Neural-network predictions for materials that may not exist (not simulated directly):

Calculations on tetragonal Dy2Cu2GeO7 in P-42_1m with ML-DFT-r2SCAN yield a maximum longitudinal piezoelectric strain constant of 2.1 pC/N. With ML-r2SCAN+U and HSE06, we obtain for triclinic PtMgV4O12 in P1 a maximum longitudinal piezoelectric strain constant of 4.9 pC/N.